ML-RPBE gives the (131) face of HgPd₅ in Cmmm a RPBE-calculated adsorption energy E_ads for CO of -1.7 eV. ML-RPBE gives the (101̄0) face of Ga₂N₄SnZr₇ in P6/mmm a RPBE adsorption energy of H of -0.4 eV.